Approximate values from a learned model for real and hypothetical materials (not first-principles results).

With ML-r2SCAN+U+rVV10, we obtain for Be9MnO8(AsO4)2 (R-3m) a Young's modulus of 241 GPa.

Calculations on ordered InTe0.5Se2.5 (P-3m1) with ML-r2SCAN+rVV10 yield a Young's modulus of 43 GPa.

With ML-r²SCAN, we obtain for Lu10Tl2Pt2Sn7Ge3O42 (P-3m1) a Young's modulus of 246 GPa.

Calculations on AgRh2Ge2 (P4/mbm) with ML-GGA-PBEsol yield a Young's modulus of 141 GPa.